Machine-learning estimates, not calculations

[ML-estimated HSE06] Hf0.5Zr0.5O2 in hafnia's polar orthorhombic form, with Hf and Zr in alternate (001) planes, manganese atom occupying a hafnium site next to tungsten at a hafnium site: binding energy (positive if they attract) (Mn_Hf(-3) + W_Hf(-1) → Mn_Hf–W_Hf(-4)) = -0.1 eV
[surrogate HSE06] monoclinic HfO2 (space group P21/c), 1NN complex of one In atom in place of a host Hf atom with Si occupying one O site: binding energy of the -2 complex = 0.41 eV
[ML-r2SCAN] SiO2, P_i with charge +5, α-quartz: rate-limiting migration barrier = 1.93 eV
[ML-predicted HSE06] 3C-SiC, Cl-on-C substitution with an extra Li atom between lattice sites as its nearest neighbour: pair binding energy (Cl_C(+1) + Li_i(+1) → Cl_C–Li_i(+2)) = 0.03 eV
[ML-HSE06] silicon, nearest-neighbor pair of interstitial Co and Au on the Si site (remark: shallow levels aren't counted): ε(+1/0) − E_V = 0.3 eV
[surrogate HSE06] periclase (MgO), Ti at a site normally held by Mg with one Zn atom in place of a host Mg atom as its nearest neighbour: binding energy (positive if they attract) (Ti_Mg(+1) + Zn_Mg(0) → Ti_Mg–Zn_Mg(+1)) = 0.15 eV
[estimated HSE06] rutile SnO2, C_O-F_O complex: energy lowering upon pairing, C_O(+2) + F_O(+1) → C_O–F_O(+3) = -0.36 eV
[estimated HSE06] zinc-blende GaAs (space group F-43m), C_As-Nb_Ga complex (remark: shallow levels aren't counted): transition level above valence band (0/-1) = 1.02 eV